Output of a DFT surrogate for materials that may not exist (not first-principles results)

- NaVO(MoO4)2 (space group P212121, No. 19): ML-r2SCAN hole effective mass along [001] 10.6 m_e
- SrPdSn3 (space group I4mm): ML-r2SCAN vibrational contribution to the free energy at 600 K -231 meV per atom
- Mg6Pd2Au intermetallic (space group P-3m1, No. 164): ML-r2SCAN ε″ (interband, 3 eV) 6.64
- AgGaPt (space group P3m1): ML-r2SCAN longitudinal speed of sound 3.80 km s⁻¹
- LaGa4Si8Pd4 (space group Amm2, No. 38): ML-r2SCAN RMS Fermi velocity 5.46 ×10⁵ m/s
- BaMg4 intermetallic (space group Cmcm, No. 63): ML-r2SCAN ε″ (interband, 2 eV) 14.2
- YLaBi intermetallic (space group I4/mmm, No. 139): ML-r²SCAN+rVV10 average interband contribution to Im(ε) in the 800–2500 nm range 20.5
- yttrium aluminum gallium antimonide Y2Al3Ga16Sb (space group P4/mmm, No. 123): ML-r2SCAN longitudinal speed of sound 3.79 km s⁻¹